At the ML-r2SCAN level, MgTi₁₂Ru₂O₉ (I4/mmm, No. 139) shows a vibrational free energy (1000 K) of -226 meV/atom.